# Output of a DFT surrogate (not simulated directly)

At the ML-r2SCAN meta-GGA level, Cu4ZrO4 [P1] shows a shear modulus μ of 22.7 GPa.

According to ML-r2SCAN meta-GGA, the Sn–Sb antisite pair in Co2SnSb [P-6m2] (charge: 0) has a defect formation energy E_form of a closely spaced antisite pair of 0.22 eV.

At the ML-r2SCAN meta-GGA level, B3Y13O24 [C2] (T/K = 300) shows an isotopically pure κph of 3.4 W/(m K).

At the ML-r2SCAN meta-GGA level, non-crystalline Al2O3-TiO2-Y2O3 (34.4 mol% Al2O3 and 21.9 mol% Y2O3, balance TiO2) (remark: a learned potential made the glass) shows a ΔE_form of -3.29 eV atom⁻¹.

According to ML-r²SCAN+rVV10 with HSE06 band edges, the NaCl(110)–Ag(001) interface has an electron injection barrier of 2.62 eV.

According to ML-r²SCAN+rVV10, non-crystalline ZnO-SnO2-Ga2O3 (38.3 mol% SnO2 and 3.6 mol% Ga2O3, balance ZnO) (remark: a learned potential made the glass) has an elastic modulus of 112 GPa.

According to ML-r2SCAN meta-GGA, Ta2Pt5SnV2 [P4/mbm] has an estimated band-gap energy of 0.00 eV.

According to ML-r2SCAN meta-GGA, the RaGa2SiS6 (-111) surface [P1] has an ionisation energy of 5.85 eV.